These calculated values have been blurred a little, so none is exact

{"formula": "strontium titanate", "sg": "I4/mcm", "case": "Ru interstitial migration, tetragonal, charge state +4, unpaired electrons: 2", "xc": "approximate HSE06 hybrid DFT", "remark": "The search reached its limit of time before it had tried every likely hop, so a lower path is likelier than usual; The test that the top is a first-order saddle didn't settle", "Em (3D) [eV]": 0.44}
{"formula": "TaC", "sg": "Fm-3m", "case": "Mn migration by the vacancy mechanism, rock-salt, on Ta's site, paired with a vacancy of Ta", "xc": "approximate r2SCAN meta-GGA", "remark": "The lowest form has the vacancy as far from the guest as the definition allows, so they may repel, and be kept together only by the definition", "Em (3D) [eV]": 4.65}
{"formula": "hafnium oxide", "sg": "Pca2_1", "case": "migration of the Al_Hf–V_Hf pair, polar orthorhombic, charge state -5", "xc": "approximate r2SCAN meta-GGA", "remark": "The guest and the vacancy have formal charges of one sign, so they may repel, and be kept together only by the definition", "migration barrier height along [0 0 1] [eV]": 2.05}
{"formula": "tin dioxide", "sg": "P4_2/mnm", "case": "Zr interstitial migration, rutile, charge state +4", "xc": "approximate r2SCAN meta-GGA", "migration barrier height along [0 0 1] [eV]": 1.02}